Output of a DFT surrogate for possibly hypothetical materials.

When BaAu$_{13}$ (Fm$\bar{3}$c) is calculated with ML-r2SCAN, the solar absorptivity of the opaque material is 32 %.